Estimates for ideal, clean interfaces

{"compound": "hexagonal Zr(10-11) on rhombohedral SrZrN2(10-14)", "method": "ML-predicted r2SCAN+rVV10", "remark": "this method failed a lab check: work of separation", "work per unit area to separate the interface into two free surfaces [J m-2]": 2}
{"compound": "tetragonal MnIr(101) on cubic SiC2N4(111)", "method": "ML-predicted r2SCAN+rVV10", "remark": "this method failed a lab check: work of separation", "work per unit area to separate the interface into two free surfaces [J m-2]": 1.5}
{"compound": "cubic CdS(110) on tetragonal Sm2O2Te(103)", "method": "ML-predicted r2SCAN+rVV10", "work per unit area to separate the interface into two free surfaces [J m-2]": 0.7}
{"compound": "monoclinic Nb6C5(021) on D0a TaNi3(100)", "method": "ML-predicted r2SCAN+rVV10", "work per unit area to separate the interface into two free surfaces [J m-2]": 3.7}
{"compound": "P-421c Pd4Se(001) on Fm-3m ThGe(100)", "method": "ML-predicted r2SCAN+rVV10", "work per unit area to separate the interface into two free surfaces [J m-2]": 3.3}
{"compound": "hexagonal Pm(0001) on B27-TiB(210)", "method": "ML-predicted r2SCAN+rVV10", "work per unit area to separate the interface into two free surfaces [J m-2]": 2.8}
{"compound": "Fd-3m LiZn(100) on Pnma Nb2C(201)", "method": "ML-predicted r2SCAN+rVV10", "work per unit area to separate the interface into two free surfaces [J m-2]": 2.9}
{"compound": "fcc Cu(110) on CsCl-type NdHg(110)", "method": "ML-predicted r2SCAN+rVV10", "work per unit area to separate the interface into two free surfaces [J m-2]": 2.4}
{"compound": "fcc Au(100) on cubic Ni3Ge(111)", "method": "ML-predicted r2SCAN+rVV10", "work per unit area to separate the interface into two free surfaces [J m-2]": 3}
{"compound": "tetragonal NbAs(101) on tetragonal PtS(100)", "method": "ML-predicted r2SCAN+rVV10", "remark": "this method failed a lab check: work of separation", "work per unit area to separate the interface into two free surfaces [J m-2]": 2.3}
{"compound": "fcc Ag(110) on rhombohedral MgTiO3(10-14)", "method": "ML-predicted r2SCAN+rVV10", "remark": "this method failed a lab check: work of separation", "work per unit area to separate the interface into two free surfaces [J m-2]": 0.8}
{"compound": "cubic CoSi2(110) on hexagonal VP(10-10)", "method": "ML-predicted r2SCAN+rVV10", "work per unit area to separate the interface into two free surfaces [J m-2]": 2.9}
{"compound": "cubic VN(100) on orthorhombic BaTiO3(100)", "method": "ML-predicted r2SCAN+rVV10", "remark": "this method failed a lab check: work of separation", "work per unit area to separate the interface into two free surfaces [J m-2]": 2.7}
{"compound": "cubic YZn(100) on hexagonal Be(10-10)", "method": "ML-predicted r2SCAN+rVV10", "work per unit area to separate the interface into two free surfaces [J m-2]": 3.4}
{"compound": "monoclinic Cu2SiS3(010) on cubic CuI(110)", "method": "ML-predicted r2SCAN+rVV10", "work per unit area to separate the interface into two free surfaces [J m-2]": 0.2}
{"compound": "I4/mmm Bi2O2Te(101) on Fm-3m CdF2(111)", "method": "ML-predicted r2SCAN+rVV10", "work per unit area to separate the interface into two free surfaces [J m-2]": 0.6}
{"compound": "orthorhombic Cu3Sn(100) on rhombohedral Ge4As2Te7(0001)", "method": "ML-predicted r2SCAN+rVV10", "remark": "this method failed a lab check: work of separation", "work per unit area to separate the interface into two free surfaces [J m-2]": 0.7}
{"compound": "orthorhombic Ru2Si(100) on cubic LuMg(110)", "method": "ML-predicted r2SCAN+rVV10", "work per unit area to separate the interface into two free surfaces [J m-2]": 4.3}
{"compound": "Fm-3m Li2Te(110) on Im-3 IrSb3(110)", "method": "ML-predicted r2SCAN+rVV10", "work per unit area to separate the interface into two free surfaces [J m-2]": 0.8}
{"compound": "orthorhombic FeSe2(001) on tetragonal RbAgO(110)", "method": "ML-predicted r2SCAN+rVV10", "work per unit area to separate the interface into two free surfaces [J m-2]": 0.5}
{"compound": "cubic ScS(100) on tetragonal AgYTe2(100)", "method": "ML-predicted r2SCAN+rVV10", "remark": "this method failed a lab check: work of separation", "work per unit area to separate the interface into two free surfaces [J m-2]": 0.4}
{"compound": "monoclinic MoO2(10-1) on tetragonal NbTe4(111)", "method": "ML-predicted r2SCAN+rVV10", "work per unit area to separate the interface into two free surfaces [J m-2]": 0.4}
{"compound": "orthorhombic VB(111) on monoclinic Nb2Se(100)", "method": "ML-predicted r2SCAN+rVV10", "work per unit area to separate the interface into two free surfaces [J m-2]": 2.7}
{"compound": "rhombohedral InF3(01-12) on rhombohedral NaNO3(10-11)", "method": "ML-predicted r2SCAN+rVV10", "work per unit area to separate the interface into two free surfaces [J m-2]": 0.7}